ML estimates for real and hypothetical materials (not calculations):

SrSn₄S₆ (201) surface [P4/mmm, no. 123] by ML-r2SCAN -> work function 4.40 eV
BaSiF₆ [R-3m, no. 166], aluminum-on-silicon substitution (Al_Si) by ML-DD-RSH-CAM (remark: further charges may be stable) -> transition level above valence band (0/-1) 3.67 eV
Ta [Im-3m], dilute Pd solute by ML-r2SCAN -> heat of solution from its element -0.74 eV
Ge–a-MgSiO₃ interface by ML-r2SCAN with hybrid band edges (remark: a learned potential made the glass; this method failed a lab check) -> electron barrier 3.57 eV
SrCl₂ [R-3m, no. 166], at a temperature of 300 K by ML-r2SCAN+U+rVV10 -> isotopically pure lattice thermal conductivity 2.75 W/(m K)
CuNiTeO6 [P42nm] by ML-r2SCAN+U -> plasma frequency 0.42 eV
ordered CsCd₀.₅Zn₀.₅Cl₃ [Fm-3m, no. 225] by ML-r2SCAN+rVV10 -> hole mass 1.07 m_e
rock-salt NdSb(100) on monoclinic CuNbO₃(110) by ML-r2SCAN+rVV10 (remark: this method failed a lab check) -> work of separation 0.97 J/m²
Co₂SiPN₄ [C2, no. 5], nitrogen vacancy (V_N) by ML-HSE06 (remark: further charges may be stable) -> transition level above valence band (+1/0) 1.11 eV
a-Mg–Al–Sr–O (20.6 at.% Mg, 20.6 at.% Al, 3.6 at.% Sr and 55.2 at.% O) by ML-r2SCAN (remark: a learned potential made the glass) -> formation energy -3.00 eV/atom
In₀.₁₂₅Al₀.₁₈₇₅Ga₀.₆₈₇₅As–Ge heterointerface grown on Al₀.₈₁₂₅Ga₀.₁₈₇₅As(110) by ML-HSE06 + spin-orbit coupling (remark: this method failed a lab check) -> hole barrier from the first layer into the second -0.65 eV
Ti₃BiAsAu₃O (113) surface [P4/mmm, no. 123] by ML-r2SCAN -> work function 4.27 eV
Pb16AuZr12Ti3O48 [P1], (010) surface by ML-r2SCAN -> surface energy 0.97 J/m²
Ge₀.₈₁₂₅Si₀.₁₈₇₅–Ge₀.₄₀₆₂₅Si₀.₅₉₃₇₅ heterointerface grown on Si₀.₂₅Ge₀.₇₅(001) by ML-HSE06 + spin-orbit coupling (remark: this method failed a lab check) -> hole barrier from the first layer into the second 0.26 eV
MgFeP₂O₇ [P-1, no. 2] by ML-r2SCAN+U, with HSE06's ε∞ -> static permittivity 7.4
NbC/β-Ga₂O₃(001) interface by ML-r2SCAN with HSE06 band edges (remark: this method failed a lab check) -> electron barrier 0.16 eV